Estimates, from a fitted model

For each compound: ML-estimated coefficient of linear thermal expansion [10⁻⁶/K]; ML-estimated formation enthalpy [eV atom⁻¹]; ML-estimated bulk modulus K [gigapascals]
GdZn13, 19.8 -0.21 84
Ni₀.₂₇Co₀.₇₃Cr₂O₄, 7.9 -2.1 201
TlFe(CN)₄, 16.1 0.28 25.4
KB6Mo3, 7.8 -0.33 184
Sn6Te10Pb, 17.9 -0.27 33.7
Ti3Si0.6Ge0.4C2, 9.3 -0.9 173
Cs₂TiGeO₅ (P4/nmm), 14.1 -2.5 52
ZrH18S2O17, 28.1 -1.3 19.1
IrI3, 22.0 -0.22 22.8
Mg₀.₉Ca₀.₁O, 11.7 -3.1 154
SrLu₂MgF₁₀, 14.7 -4.2 83
Y₂Zn₅ (P2₁/c), 15.9 -0.43 74
Sr₅Bi₃O₁₂, 11.7 -2.2 110
Mn₀.₉₁Zn₀.₀₉O (Fm3̄m), 12.4 -2.0 149
Li₃ScO₃ (C2/m), 15.9 -2.8 98
Te₃W₂Pb₃O₁₈, 10.1 -1.5 83